Estimated by a model fitted to DFT

With ML-predicted r2SCAN+rVV10, we obtain for Mo(110) on Si-ended Mo5Si3(110) (W5Si3 structure) (remark: this method has passed no lab check, and failed one on pairs that react) an interface separation energy of 4.2 J/m2.
Calculations on hexagonal MoSe2(0001) grown on cubic GeTe(100) with ML-predicted r2SCAN+rVV10 yield a work of separation per unit area of 0.3 J/m2.